Calculated results with some random noise added

Formula & Case & Theory & Result \\
\hline
m-ZrO2 & La_Zr-H_i pair & approximate HSE06 & binding energy (positive if they attract) (between neutral defects) 4.09 eV \\
wurtzite AlN & Zn interstitial with charge +2 & approximate r2SCAN & kinetic barrier to long-range diffusion (within the (0 0 1) plane) 0.96 eV \\
4H-SiC & first-neighbour pair formed by the Ti_Si substitutional defect and one P atom in place of a host Si atom & approximate HSE06 & fixed-charge binding energy for P_Si(+1) + Ti_Si(0) → P_Si–Ti_Si(+1) 0.23 eV \\
β-Ga2O3 & single F atom replacing O with Ca occupying one Ga site as its nearest neighbour & approximate HSE06 & charge-conserving binding energy for Ca_Ga(0) + F_O(+1) → Ca_Ga–F_O(+1) 0.56 eV \\